Calculated results with some random noise added

* 4H-SiC (P63mc), S_C substitutional defect in the first coordination shell of an extra C atom between lattice sites: approximate HSE06 (remark: S_C–C_i(+3) is lower with its parts further apart; the host may rearrange around S_C–C_i(+3)) energy gain upon S_C(+2) + C_i(+1) → S_C–C_i(+3) -1.8 eV
* Hf0.5Zr0.5O2 in hafnia's polar orthorhombic form, with Hf and Zr in alternate (001) planes, nearest-neighbour configuration of substitutional Si on the Hf site and substitutional Mg on the Hf site: approximate HSE06 (remark: the host may rearrange around Mg_Hf–Si_Hf(0); the host may rearrange around Mg_Hf(0)) binding energy in the neutral charge state 2 eV
* β-Ga2O3, Al on Ga's site next to interstitial O: approximate HSE06 (remark: the host may rearrange around Al_Ga–O_i(+2)) binding energy (positive if they attract) (Al_Ga(0) + O_i(+1) + h⁺ → Al_Ga–O_i(+2)) 0.36 eV
* h-BN, complex of the Mg_B substitutional defect and the O_N substitutional defect at nearest-neighbour separation: approximate HSE06 binding energy with the Fermi level at the valence band's top 1.35 eV